A fitted model's guesses (not calculations):

Cs2Br (space group P4_2/mnm)
functional: ML-DFT-r2SCAN
predicted band gap: 0.00 eV

RhTeI (space group C2/m)
functional: ML-DFT-HSE06
predicted band gap: 1.12 eV

ordered BeGe0.5Si0.5As2 (space group I-4), single Ge ↔ Si site swap, charge: 0
functional: ML-DFT-r2SCAN
E_f (close antisite pair): -0.06 eV

MgRhSn2 (space group Cmcm)
functional: ML-DFT-PBEsol
E_form: -0.40 eV per atom

V6Ge2B (space group P-62m)
functional: ML-DFT-r2SCAN
bulk modulus B_0: 183 GPa

glassy As28Sb24Ge9Te35Se4
functional: ML-r²SCAN+D3
remark: a learned potential made the glass
predicted electronic band gap ignoring tail states: 1.05 eV

MgS–SiGe (Ge content 68.75%) heterointerface on a (110) Ge substrate
functional: ML-HSE06 + spin-orbit coupling
remark: this method failed a lab check
conduction-band edge of Si0.3125Ge0.6875 above that of MgS: -0.51 eV

single-layer TiS3 contacted by Ru(0001)
functional: ML-r²SCAN+rVV10 with HSE06 band edges
remark: this method failed a lab check
n-type Schottky barrier height: 0.09 eV